{"formula": "La2O2Te", "sg": "I4/mmm", "case": "Zr on La's site", "xc": "ML-r2SCAN with HSE06 band edges", "remark": "further charges may be stable", "(-/0) thermodynamic transition level above the valence band edge [eV]": 2.52}
{"formula": "Sr2Zr7O16", "sg": "R-3, No. 148", "case": "V_Zr", "xc": "ML-r2SCAN with HSE06 band edges", "remark": "further charges may be stable", "(-/0) thermodynamic transition level above the valence band edge [eV]": 1.73}
{"formula": "zirconium germanate (ZrGeO4)", "sg": "I41/amd, No. 141", "case": "V_O", "xc": "ML-DD-RSH-CAM", "remark": "further charges may be stable", "(-/0) thermodynamic transition level above the valence band edge [eV]": 6.35}
{"formula": "Y2Hf2O5Se2", "sg": "I4/mmm, No. 139", "case": "Ir_Hf", "xc": "ML-DD-RSH-CAM", "remark": "further charges may be stable", "(-/0) thermodynamic transition level above the valence band edge [eV]": 0.98}
{"formula": "CuAuCrO5", "sg": "Cmm2, No. 35", "case": "V_Au", "xc": "ML-r2SCAN with HSE06 band edges", "remark": "further charges may be stable", "(-/0) thermodynamic transition level above the valence band edge [eV]": 0.92}
{"formula": "Sr6ScAl(BO3)6", "sg": "R-3, No. 148", "case": "Li_Sr", "xc": "ML-r2SCAN with HSE06 band edges", "remark": "further charges may be stable", "(-/0) thermodynamic transition level above the valence band edge [eV]": 1.67}
{"formula": "CaMg3O4", "sg": "Pmmm, No. 47", "case": "C_O", "xc": "ML-HSE06", "remark": "further charges may be stable", "(-/0) thermodynamic transition level above the valence band edge [eV]": 3.22}
{"formula": "BaHg2As2", "sg": "I41/amd, No. 141", "case": "As_Ba", "xc": "ML-HSE06", "remark": "further charges may be stable", "(-/0) thermodynamic transition level above the valence band edge [eV]": 0.67}
{"formula": "RhPSe", "sg": "P213, No. 198", "case": "Sb_Se", "xc": "ML-r2SCAN with HSE06 band edges", "remark": "further charges may be stable", "(-/0) thermodynamic transition level above the valence band edge [eV]": 0.02}
{"formula": "Pb2(BO3)Br", "sg": "P321, No. 150", "case": "C_O", "xc": "ML-HSE06", "remark": "further charges may be stable", "(-/0) thermodynamic transition level above the valence band edge [eV]": 2.22}
{"formula": "Ag2BeGeTe4", "sg": "I-4, No. 82", "case": "V_Ge", "xc": "ML-r2SCAN with HSE06 band edges", "remark": "further charges may be stable", "(-/0) thermodynamic transition level above the valence band edge [eV]": 0.65}
{"formula": "strontium molybdate (SrMoO4)", "sg": "I41/a, No. 88", "case": "H_i", "xc": "ML-HSE06", "remark": "further charges may be stable", "(-/0) thermodynamic transition level above the valence band edge [eV]": 4.84}